Read every value below as a machine-learned estimate of what the stated method would give, not as a calculation or measurement. Some random noise has been added.

The minimum segregation energy (interface minus semiconductor interior, at the most favourable site) for one vanadium atom in an interstitial position at the junction of a-Y2O3 and Si(001) (remark: an idealized interface; a learned potential made the glass), according to ML-predicted r2SCAN meta-GGA, is -0.1 eV.
In this work, the overall binding energy for the vacancy-centred Zn2Al2V cluster in diamond cubic elemental silicon (remark: all defects neutral) at the ML-predicted HSE06 hybrid DFT level is 5.64 eV.
The binding energy (positive if they attract) (between neutral defects) for tungsten replacing silicon complexed with nickel replacing germanium in zinc-blende Si0.5Ge0.5 (ordered arrangement of the alloy atoms), according to ML-predicted HSE06 hybrid DFT, is 1.4 eV.
With ML-predicted HSE06 hybrid DFT, the complex binding energy (positive if bound) for neutral pair from neutral constituents for the (Ga_Si + Ca_Si) complex in diamond cubic Si is 0.8 eV.
ML-predicted r2SCAN+rVV10 puts the relaxed interfacial work of separation for an overlayer of TiAl(101) on LiCl(110) with 1.4e15 H atoms per square centimetre at the buried interface (remark: this method failed a lab check: a work of adhesion's change between two substrates) at about 0.5 J/m^2.
The ML-predicted HSE06 hybrid DFT data give the binding energy (positive if they attract) (between neutral defects) for the Ba-Y pair (Ba(Si)–Y(Si)) in zinc-blende SiGe (an ordered alloy) as about 1.15 eV.
For Ag_i-As_O in cuprite copper(I) oxide, ML-predicted HSE06 hybrid DFT gives the E_b for neutral pair from neutral constituents (energy cost of separating the pair) as about 2.0 eV.
Question: For an interstitial sulfur atom next to a vacancy on the oxygen sublattice in InGaZnO4 (P2/m, no. 10, ordered alloy phase), what is the binding energy (neutral defects, > 0 is attractive) in ML-predicted HSE06 hybrid DFT? Answer: about 5.44 eV.
[ML-predicted r2SCAN meta-GGA] The interfacial work of separation (both surfaces relaxed, impurity retained by the one that binds it more strongly) for the Ni(111)/corundum-structured Ga2O3(0001) junction incorporating 0.46 ML of B (remark: not checked against measurements) is 2.7 J/m^2.
The short answer is that the ML-predicted r2SCAN meta-GGA minimum segregation energy (interface minus semiconductor interior, at the most favourable site) for one Sn atom in place of a host Ge atom sitting between the HfSn film and the Ge(001) surface (remark: an idealized interface) is -0.4 eV.
At the ML-predicted r2SCAN meta-GGA level, the segregation energy per atom (most stable interface position minus a position inside the semiconductor) for the C_Si substitutional defect located at the Si(001)/TaSn2 boundary (remark: an idealized interface) is -0.6 eV.
ML-predicted HSE06 hybrid DFT predicts the pair binding energy for neutral defects (energy cost of separating the pair) for a defect pair of a Si-site vacancy and a Li-for-Si substitution (V_Si–Li_Si) in zincblende silicon carbide to be about 2.4 eV.
For an extra Zr atom between lattice sites added to the Zn2V complex in diamond-cubic Ge (Fd3̄m), we find the ML-predicted HSE06 hybrid DFT attachment energy (one extra neutral interstitial joining a neutral cluster, positive if bound) to be about 2.32 eV.
For Cu(111)/Sr-ended SrZrO3(101) with 3.0 atoms/nm² of Cr between film and substrate (remark: this method failed a lab check: a work of adhesion's change between two substrates), the relaxed work of separation (cost per unit area of detaching the film, with the impurity on the more favourable face) expected from ML-predicted r2SCAN+rVV10 is 0.76 J/m^2.
For the work of separation (relaxed separated slabs minus the joined interface, per unit area, with the impurity on its preferred side) of the Cu(111)/B-ended ZrB2(0001) boundary decorated with F at 4.9 atoms per nm² (remark: this method has passed no lab check, and failed one on pairs that react), ML-predicted r2SCAN+rVV10 yields 2.0 J/m^2.
For Nb on Ge's site next to interstitial Cu in diamond-cubic Ge (Fd-3m), the binding energy (positive if they attract) (between neutral defects) expected from ML-predicted HSE06 hybrid DFT is 2.0 eV.
